Calculated results with some random noise added

approximate DFT-HSE06 gives a complex of a H interstitial and a H interstitial ($\mathrm{H_{i}}$–$\mathrm{H_{i}}$) in baddeleyite-type HfO$_{2}$ an E$_{b}$ for ($\mathrm{H_{i}}$–$\mathrm{H_{i}}$)$^{2-}$ from $\mathrm{H_{i}}^{1-}$ + $\mathrm{H_{i}}^{1-}$ (positive means attraction) of 0.14 eV.
approximate DFT-HSE06 gives a complex of a substitutional Zn impurity at the Al site and a substitutional Ca impurity at the Al site ($\mathrm{Zn_{Al}}$–$\mathrm{Ca_{Al}}$) in sapphire (Al$_{2}$O$_{3}$) an E$_{b}$ for ($\mathrm{Ca_{Al}}$–$\mathrm{Zn_{Al}}$)$^{1-}$ from $\mathrm{Ca_{Al}}^{1-}$ + $\mathrm{Zn_{Al}}^{0}$ (positive means attraction) of 1.2 eV.
approximate DFT-HSE06 predicts that P on Si's site next to a vacancy of Si in α-quartz SiO2 (P3221) has an E$_{b}$ for ($\mathrm{P_{Si}}$–$\mathrm{Va_{Si}}$)$^{0}$ from $\mathrm{P_{Si}}^{1+}$ + $\mathrm{Va_{Si}}^{1-}$ (positive means attraction) of 2.48 eV.
approximate DFT-HSE06 gives a complex of a substitutional Zr impurity at the Al site and a substitutional Mg impurity at the Al site ($\mathrm{Zr_{Al}}$–$\mathrm{Mg_{Al}}$) in wurtzite AlN (P6$_{3}$mc) an E$_{b}$ for ($\mathrm{Mg_{Al}}$–$\mathrm{Zr_{Al}}$)$^{1+}$ from $\mathrm{Mg_{Al}}^{0}$ + $\mathrm{Zr_{Al}}^{1+}$ (positive means attraction) of 0.32 eV.
approximate DFT-HSE06 predicts that a complex of a vacant N site and a substitutional Be impurity at the B site ($\mathrm{Va_{N}}$–$\mathrm{Be_{B}}$) in zinc blende BN (remark: v_N can rearrange into a lower defect) has an E$_{b}$ for ($\mathrm{Be_{B}}$–$\mathrm{Va_{N}}$)$^{1+}$ from $\mathrm{Be_{B}}^{1-}$ + $\mathrm{Va_{N}}^{2+}$ (positive means attraction) of 2.03 eV.
approximate DFT-HSE06 predicts that a complex of an O interstitial and a substitutional O impurity at the N site ($\mathrm{O_{i}}$–$\mathrm{O_{N}}$) in β-Si$_{3}$N$_{4}$ (P6$_{3}$/m) (remark: the host may rearrange around O_N(-3); some electrons of O_N(-3) may be the host's own; the host may rearrange around O_i(-2)) has an E$_{b}$ for n-type limit, E$_{F}$ = E$_{c}$ (positive means attraction) of -1.11 eV.
approximate DFT-HSE06 gives a complex of a substitutional Ta impurity at the W site and a substitutional N impurity at the S site ($\mathrm{Ta_{W}}$–$\mathrm{N_{S}}$) in 2H-WS$_{2}$ (P6$_{3}$/mmc) an E$_{b}$ for n-type limit, E$_{F}$ = E$_{c}$ (positive means attraction) of -0.4 eV.
approximate DFT-HSE06 gives a complex of a H interstitial and a substitutional Na impurity at the Sn site ($\mathrm{H_{i}}$–$\mathrm{Na_{Sn}}$) in α-SnO (P4/nmm) an E$_{b}$ for neutral defects (positive means attraction) of 1.29 eV.
approximate DFT-HSE06 predicts that Hf on In's site next to a vacancy of Ga in InGaZnO4 (P2/m) (an ordered alloy) (remark: Hf_In–v_Ga can rearrange into a lower defect; the host may rearrange around v_Ga(0); v_Ga can rearrange into a lower defect) has an E$_{b}$ for E$_{F}$ = E$_{v}$ + E$_{g}$/2 (positive means attraction) of 0.99 eV.
approximate DFT-HSE06 predicts that a complex of a vacant As site and a substitutional In impurity at the Ga site ($\mathrm{Va_{As}}$–$\mathrm{In_{Ga}}$) in zinc blende GaAs (F$\bar{4}$3m) (remark: v_As can rearrange into a lower defect) has an E$_{b}$ for ($\mathrm{In_{Ga}}$–$\mathrm{Va_{As}}$)$^{2-}$ from $\mathrm{In_{Ga}}^{0}$ + $\mathrm{Va_{As}}^{1-}$ + e⁻ (positive means attraction) of -0.15 eV.
approximate DFT-HSE06 predicts that a complex of a substitutional B impurity at the Si site and a substitutional As impurity at the Si site ($\mathrm{B_{Si}}$–$\mathrm{As_{Si}}$) in zinc blende SiGe (compositionally ordered alloy) (remark: As_Si–B_Si(0) can rearrange into a lower defect; B_Si(-1) can rearrange into a lower defect) has an E$_{b}$ for ($\mathrm{As_{Si}}$–$\mathrm{B_{Si}}$)$^{0}$ from $\mathrm{As_{Si}}^{1+}$ + $\mathrm{B_{Si}}^{1-}$ (positive means attraction) of 0.36 eV.
approximate DFT-HSE06 gives a complex of a H interstitial and a substitutional Mg impurity at the Ti site ($\mathrm{H_{i}}$–$\mathrm{Mg_{Ti}}$) in anatase TiO$_{2}$ (I4$_{1}$/amd) (remark: the host may rearrange around Mg_Ti–H_i(+1)) an E$_{b}$ for ($\mathrm{Mg_{Ti}}$–$\mathrm{H_{i}}$)$^{1+}$ from $\mathrm{Mg_{Ti}}^{0}$ + $\mathrm{H_{i}}^{1+}$ (positive means attraction) of 0.11 eV.
approximate DFT-HSE06 gives a complex of a substitutional Y impurity at the Zr site and a substitutional Ta impurity at the Zr site ($\mathrm{Y_{Zr}}$–$\mathrm{Ta_{Zr}}$) in monoclinic ZrO$_{2}$ (P2$_{1}$/c) an E$_{b}$ for ($\mathrm{Ta_{Zr}}$–$\mathrm{Y_{Zr}}$)$^{1-}$ from $\mathrm{Ta_{Zr}}^{0}$ + $\mathrm{Y_{Zr}}^{1-}$ (positive means attraction) of 0.18 eV.
approximate DFT-HSE06 gives a complex of a vacant Mg site and a substitutional N impurity at the O site ($\mathrm{Va_{Mg}}$–$\mathrm{N_{O}}$) in B1 MgO (remark: N_O–v_Mg(+5) may not be converged; N_O–v_Mg can rearrange into a lower defect; N_O(+4) may not be converged) an E$_{b}$ for ($\mathrm{N_{O}}$–$\mathrm{Va_{Mg}}$)$^{5+}$ from $\mathrm{N_{O}}^{4+}$ + $\mathrm{Va_{Mg}}^{1+}$ (positive means attraction) of 5.25 eV.
approximate DFT-HSE06 predicts that an oxygen–lanthanum divacancy ($\mathrm{Va_{O}}$–$\mathrm{Va_{La}}$) in hexagonal La$_{2}$O$_{3}$ has an E$_{b}$ for ($\mathrm{Va_{La}}$–$\mathrm{Va_{O}}$)$^{3-}$ from $\mathrm{Va_{La}}^{3-}$ + $\mathrm{Va_{O}}^{0}$ (positive means attraction) of -0.45 eV.
approximate DFT-HSE06 predicts that a complex of a substitutional P impurity at the Si site and a substitutional C impurity at the N site ($\mathrm{P_{Si}}$–$\mathrm{C_{N}}$) in Si$_{2}$N$_{2}$O (Cmc2$_{1}$) has an E$_{b}$ for ($\mathrm{C_{N}}$–$\mathrm{P_{Si}}$)$^{1+}$ from $\mathrm{C_{N}}^{0}$ + $\mathrm{P_{Si}}^{1+}$ (positive means attraction) of 0.63 eV.